# ML estimates for materials that may not exist

Calculations on rhombohedral LiBS₂ (No. 167) with ML-r2SCAN yield a mean longitudinal optical phonon energy of 45.6 meV.

Calculations on orthorhombic Ni₅B (No. 59) with ML-r2SCAN yield a saturation magnetization of 0.248 T.

Calculations on Na(110)/V-terminated A15-type V₃Si(001) with ML-r2SCAN+rVV10 (remark: this method failed a lab check) yield an effective work of adhesion min(W_sep, 2γ_metal) of 0.53 J/m^2.

With ML-r2SCAN, we obtain for BaAgZn3 (I4mm) a σ_abs/V for a small spherical nanoparticle in water at λ = 700–1350 nm of 3.95 μm²/μm³.

With ML-r2SCAN, we obtain for Ba3Nb2O8 (C2/m) (at 300 K) a Λ_median of heat-carrying phonons of 8.7 nm.

With ML-r2SCAN, we obtain for orthorhombic MoPd₂Si₃ (No. 26) an ε2 at 2 eV excluding the intraband (Drude) term of 16.5.

Calculations on monoclinic Rb₂Si₂Se₅ (No. 15) with ML-r2SCAN+rVV10 shifted to the HSE06 gap yield a long-wavelength Δn of 0.060.

With ML-r2SCAN+rVV10, we obtain for monoclinic C₈H₁₀Br₄O₂ (No. 14) a hole density-of-states effective mass of 7.4 mₑ.

Calculations on monoclinic In₂ThBr₆ (No. 14) with ML-r2SCAN with spin–orbit coupling yield a spin-splitting parameter α of the conduction band of 0.0000 eV Å.

Calculations on hexagonal V₄AsZnC₂ (No. 187) with ML-r2SCAN yield a TD of 617 K.

Calculations on monoclinic Rh₄MgGa (No. 15) with ML-r2SCAN yield a ⟨ε2^inter⟩ (800–2500 nm) of 60.6.

Calculations on rhombohedral Zn₃CoRh (No. 166) with ML-r2SCAN yield a mean atomic volume of 13.6 Å3/atom.